At the ML-DFT (r2SCAN) level, a neutral O vacancy defect in Zn3Ta2O8 in C2/c (O-rich) shows a formation energy of 4.95 eV.
According to ML-DFT (r2SCAN), Zr2Pd2Cu2HgIn in P-4m2 has an estimated band gap of 0.00 eV.
At the ML-DFT (r2SCAN) level, amorphous Ge41Ta23Nb20Te16 oxide (remark: a learned potential made the glass) shows a static dielectric constant of 13.4.
At the ML-r2SCAN+rVV10 level, a stack of two Cd2Cl(OH)3 monolayers (remark: this method failed a lab check) shows a work of separation of 0.451 J/m².
According to ML-DFT (r2SCAN), BiGa2SbO8 in Cmmm has an estimated band gap of 0.50 eV.
At the ML-DFT (r2SCAN) level, a Ba3ZnGa3(1 3 1) slab in C2/m shows a surface energy of 0.49 J/m².
According to ML-hybrid DFT (HSE06), CsTbO2 in P63/mmc (remark: 4f levels left out) has an estimated band gap of 4.26 eV.
According to ML-HSE06 + spin-orbit coupling, the interface of InAs with In0.8125Al0.1875As0.875Sb0.125, pseudomorphic on ZnTe(001) (remark: this method failed a lab check) has a hole barrier from the first layer into the second of -0.04 eV.
At the ML-DFT (r2SCAN) level, ScZrTe4 in P2/m shows a plasma frequency of 2.92 eV.
According to ML-r2SCAN+rVV10, amorphous La93Nb7 oxide (remark: a learned potential made the glass) has a density of 6.15 g/cm³.
According to ML-r2SCAN with HSE06 band edges, Ge-site Ag in olivine-type Mg2GeS4 (in the growth that favours it most) (remark: further charges may be stable) has a formation energy with Fermi level in mid gap of 2.02 eV.
According to ML-r2SCAN with HSE06's shift, non-crystalline TaSiTiOx (Ta:Si:Ti = 53:40:7) (remark: a learned potential made the glass; this method failed a lab check) has an estimated Tauc gap of 4.79 eV.
According to ML-DFT (r2SCAN), ReSi2P4 in P21 has an electronic permittivity by r2SCAN of 14.3.
At the ML-DFT (r2SCAN) level, Sr24Ca7GeO32 in R3m (remark: without LO-TO splitting) shows a highest zone-center phonon of 509 cm⁻¹.
According to ML-r2SCAN+U, a Rb2HVCl6(1 0 0) slab in C2/m has a surface energy of 0.14 J/m².
At the ML-r2SCAN+rVV10 level, Al(111) deposited on PdCoO2(01−12) (delafossite type) (remark: this method failed a lab check) shows a work of separation of 2.70 J/m².
According to ML-r2SCAN+rVV10, non-crystalline Si-B-Zr-O-N (cation ratio Si:B:Zr = 76:18:6, N/(N+O) = 0.32) (remark: a learned potential made the glass) has a density of 2.60 g/cm³.
At the ML-DFT (r2SCAN) level, amorphous Si55Y33Sr12 oxynitride with 23% N (remark: a learned potential made the glass) shows an estimated gap with tail states of 3.63 eV.
According to ML-r2SCAN+rVV10, Ba2Ti2Mn2P4Pt3 in Cm has a formation energy of -1.07 eV per atom.
At the ML-r2SCAN+rVV10 with HSE06 band edges level, a cubic Ca(110)/tetragonal SrWO4(101) stack (remark: this method failed a lab check) shows an electron barrier of 0.45 eV.
According to ML-DFT (r2SCAN), non-crystalline SiLaSrOx (Si:La:Sr = 55:33:12) (remark: a learned potential made the glass) has a formation energy of -3.28 eV/atom.
At the ML model of the study of a defect (r2SCAN, against HSE06's band edges) level, interstitial H in Ho3AlO6 in Cmc21 (remark: further charges may be stable) shows a defect's formation energy in mid-gap, under the growth that favours it of 1.36 eV.
At the ML-r2SCAN+rVV10 with HSE06 band edges level, F-43m AlP(100) on Pnma Ba3GeO(010) shows a valence offset (film less substrate) of -1.50 eV.
At the ML-r2SCAN+U level, the (100) surface of Ba2AmHfO6 in P4/mmm (from the bulk band edges) shows an ionization energy of 3.51 eV.
According to ML-DFT (r2SCAN), non-crystalline SiLaTiOx (Si:La:Ti = 67:27:6) (remark: a learned potential made the glass) has a formation energy of -3.16 eV/atom.
According to ML-DFT (r2SCAN), amorphous Si72Sr18Sc10 oxynitride with 33% N (remark: a learned potential made the glass) has a formation energy of -2.41 eV/atom.
According to ML-DFT (r2SCAN), RhRu2O6 in P21/c has a formation energy of -1.14 eV per atom.
According to ML-DFT (r2SCAN), Pr5Sn3 in P63/mcm has a shear modulus of 32.6 GPa.
At the ML-RPBE level, a BiSb(0 0 1) slab in Pnma shows an adsorption energy of H by RPBE of 0.66 eV.
According to ML-DFT (r2SCAN), LiMn5Br12 in Cc has a formation energy of -1.18 eV per atom.
According to ML-hybrid DFT (HSE06), KSmP4O12 in P21/c (remark: 4f levels left out) has an estimated band gap of 7.60 eV.
At the ML-r2SCAN+rVV10 level, K4Nb2OS10 in Pca21 shows a formation energy of -1.24 eV per atom.